Surrogate-model predictions

Within ML-estimated r2SCAN+rVV10, Pb(111) on baddeleyite-structured HfO2(−111) (remark: this method failed a lab check: a work of adhesion's change between two substrates) is found to have a work of separation W_sep of 0.5 J/m2.
Within ML-estimated r2SCAN+rVV10, TaS2(0001) [P6_3/mmc]/YB2(11-20) [P6/mmm] is found to have a work of separation W_sep of 2 J/m2.
Ir(100) [Fm-3m]/In4Se3(010) [Pnnm] was studied in ML-estimated r2SCAN+rVV10 (remark: this method failed a lab check: work of separation), where its work of separation W_sep equals 1.6 J/m2.
Within ML-estimated r2SCAN+rVV10, Pd2Ge(11-21) [P-62m]/Cu(100) [Fm-3m] is found to have a work of separation W_sep of 3 J/m2.
Within ML-estimated r2SCAN+rVV10, PtSb(10-10) [P6_3/mmc]/BAs(110) [F-43m] (remark: this method failed a lab check: work of separation) is found to have a work of separation W_sep of 0.7 J/m2.
FeRh(110) [Pm-3m]/GaF3(01-12) [R-3c] was studied in ML-estimated r2SCAN+rVV10 (remark: this method failed a lab check: work of separation), where its work of separation W_sep equals 0.8 J/m2.
Be(10-10) [P6_3/mmc]/YCo5(10-10) [P6/mmm] was studied in ML-estimated r2SCAN+rVV10, where its work of separation W_sep equals 4.3 J/m2.
F-43m GaP(110) on Pmc21 AlInN2(100) [wurtzite (11-20)] was studied in ML-estimated r2SCAN+rVV10, where its work of separation W_sep equals 1.1 J/m2.
GdTaO4(001) [P2/c]/Ge2ON2(110) [Cmc2_1] was studied in ML-estimated r2SCAN+rVV10, where its work of separation W_sep equals 2.1 J/m2.
Within ML-estimated r2SCAN+rVV10, Pm-3m PaIr3(110) on R-3c LaCuO3(01-12) is found to have a work of separation W_sep of 4.9 J/m2.
Zr(0001) on B2O3(01−11) was studied in ML-estimated r2SCAN+rVV10 (remark: this method failed a lab check: a work of adhesion's change between two substrates), where its work of separation W_sep equals 1.2 J/m2.
Within ML-estimated r2SCAN+rVV10, TiRe(100) [Pm-3m]/K2O(110) [Fm-3m] (remark: this method failed a lab check: work of separation) is found to have a work of separation W_sep of 2.1 J/m2.